Learned estimates of DFT results for real and hypothetical materials:

When a-Al–Si–Ti–O (16.2 at.% Al, 14.1 at.% Si, 5.8 at.% Ti and 64 at.% O) is calculated with ML-r2SCAN (remark: a learned potential made the glass), the static k value is 7.28.
When amorphous Si51Bi30Al19 oxide is calculated with ML-r2SCAN (remark: a learned potential made the glass), the static k value is 9.0.
We ran ML-r2SCAN on a-Si–Al–Y–O (20.8 at.% Si, 7.9 at.% Al, 7.2 at.% Y and 64.2 at.% O) (remark: a learned potential made the glass) and found that its static k value is 7.10.
We ran ML-r2SCAN on a-La–Na–Al–O–N (16.6 at.% La, 16.1 at.% Na, 16.1 at.% Al, 38.8 at.% O and 12.3 at.% N) (remark: a learned potential made the glass) and found that its static k value is 15.8.
When a-In–Hf–Si–Ga–O (23.4 at.% In, 9 at.% Hf, 2.6 at.% Si, 2.6 at.% Ga and 62.3 at.% O) is calculated with ML-r2SCAN (remark: a learned potential made the glass), the static k value is 15.8.
We ran ML-r2SCAN on a-SrAsS (atomic ratio Sr:As:S = 26:26:48) (remark: a learned potential made the glass) and found that its static k value is 13.0.
We ran ML-r2SCAN on a-B–Si–Ca–O–N (21.9 at.% B, 17.9 at.% Si, 3.9 at.% Ca, 23.6 at.% O and 32.6 at.% N) (remark: a learned potential made the glass) and found that its static k value is 6.37.
We ran ML-r2SCAN on a-GaTaGeP (atomic ratio Ga:Ta:Ge:P = 19:19:48:14) (remark: a learned potential made the glass) and found that its static k value is 20.9.
We ran ML-r2SCAN on amorphous Si61Al33Y6 oxynitride with 32% N (remark: a learned potential made the glass) and found that its static k value is 7.6.
We ran ML-r2SCAN on a-AlBNH (atomic ratio Al:B:N:H = 24:41:10:25, 1.978 g/cc) (remark: a learned potential made the glass) and found that its static k value is 10.5.
When amorphous Si65Ca35 oxide is calculated with ML-r2SCAN (remark: a learned potential made the glass), the static k value is 7.09.
When a-Te–Ti–B–Si–O (21.1 at.% Te, 6.5 at.% Ti, 4.1 at.% B, 2.4 at.% Si and 66 at.% O) is calculated with ML-r2SCAN (remark: a learned potential made the glass), the static k value is 18.7.